Estimates for ideal, clean interfaces

## Fm-3m Pd(110) on Im-3m Mo(110)
estimated r2SCAN+rVV10 results
work of separation (WoS): 4.94 J/m2